# Neural-network predictions for possibly hypothetical materials (not calculations)

[ML-r2SCAN] MgO-SiO2-Ta2O5 glass (35.8 mol% SiO2 and 11.7 mol% Ta2O5, balance MgO) (remark: a learned potential made the glass): formation energy per atom (ΔEf) = -2.95 eV atom⁻¹
[ML-r2SCAN] amorphous Mg54Al38Ti8 oxide (remark: a learned potential made the glass): formation energy per atom (ΔEf) = -2.98 eV atom⁻¹
[ML-r²SCAN+D3] Se53Si38Ga9 glass (remark: a learned potential made the glass): formation energy per atom (ΔEf) = -0.32 eV atom⁻¹
[ML-r2SCAN] amorphous Al55Sc35Si10 oxide (remark: a learned potential made the glass): formation energy per atom (ΔEf) = -3.30 eV atom⁻¹
[ML-r2SCAN] Si0.5Al0.44Y0.06O1.05N0.47 glass (remark: a learned potential made the glass): formation energy per atom (ΔEf) = -2.41 eV atom⁻¹
[ML-r²SCAN+D3] Se34Ge26S25Sb15 glass (remark: a learned potential made the glass): formation energy per atom (ΔEf) = -0.19 eV atom⁻¹
[ML-r2SCAN] Al2O3-doped MgO glass (14.3 mol% Al2O3) (remark: a learned potential made the glass): formation energy per atom (ΔEf) = -2.85 eV atom⁻¹
[ML-r2SCAN] amorphous Ge68La25Ti7 oxynitride with 21% N (remark: a learned potential made the glass): formation energy per atom (ΔEf) = -2.20 eV atom⁻¹
[ML-r²SCAN+D3] S84Se16 glass (remark: a learned potential made the glass): formation energy per atom (ΔEf) = 0.02 eV atom⁻¹
[ML-r2SCAN] SiO2-Al2O3-Y2O3 glass (27 mol% Al2O3 and 4.6 mol% Y2O3, balance SiO2) (remark: a learned potential made the glass): formation energy per atom (ΔEf) = -3.05 eV atom⁻¹
[ML-r²SCAN+D3] Te58As20Si12Se10 glass (remark: a learned potential made the glass): formation energy per atom (ΔEf) = 0.03 eV atom⁻¹
[ML-r2SCAN] Al2O3-SiO2-Ta2O5 glass (19.8 mol% SiO2 and 5.4 mol% Ta2O5, balance Al2O3) (remark: a learned potential made the glass): formation energy per atom (ΔEf) = -3.08 eV atom⁻¹
[ML-r2SCAN] Si0.64Mg0.27Ti0.09O1.03N0.46 glass (remark: a learned potential made the glass): formation energy per atom (ΔEf) = -2.31 eV atom⁻¹
[ML-r2SCAN] amorphous As68Ta27Y5 oxynitride with 20% N (remark: a learned potential made the glass): formation energy per atom (ΔEf) = -1.95 eV atom⁻¹
[ML-r2SCAN] Si0.79La0.11Sc0.1O1.24N0.44 glass (remark: a learned potential made the glass): formation energy per atom (ΔEf) = -2.52 eV atom⁻¹
[ML-r2SCAN] Ga2O3-Y2O3-SrO glass (18.2 mol% SrO and 13.6 mol% Y2O3, balance Ga2O3) (remark: a learned potential made the glass): formation energy per atom (ΔEf) = -2.54 eV atom⁻¹